crystal  theory  remark  EWF [eV]
crystalline HfW gate electrode on Al2O3  ML-r²SCAN  a learned potential made the glass; this method failed a lab check  3.83
Ru3Nb gate electrode on ZrO2  ML-r²SCAN  a learned potential made the glass; this method failed a lab check  4.29
BeMo on amorphous HfO2  ML-r²SCAN  a learned potential made the glass; this method failed a lab check  3.77
crystalline V3ZrN4 gate electrode on Al2O3  ML-r²SCAN  a learned potential made the glass; this method failed a lab check  3.49
AlSr gate electrode on HfO2, interfacial oxygen 2 nm⁻²  ML-r²SCAN  a learned potential made the glass; this method failed a lab check  3.31
LaW on amorphous SiO2  ML-r²SCAN  a learned potential made the glass; this method failed a lab check  3.05
Ca3V gate electrode on SiO2  ML-r²SCAN  a learned potential made the glass; this method failed a lab check  3.01
Zr3Ga gate electrode on Al2O3  ML-r²SCAN  a learned potential made the glass; this method failed a lab check  3.70